Neural-network predictions (not simulated directly)

Within ML-r²SCAN, AuPd7 (Fddd) is found to have a dip reflectance of 60.3 %.